Values estimated by a neural network for real and hypothetical materials (not simulated directly)

When amorphous Sb30Ag8Se62 is calculated with ML-r2SCAN with HSE06's shift (remark: a learned potential made the glass; this method failed a lab check), the predicted Tauc gap energy E_T is 1.18 eV.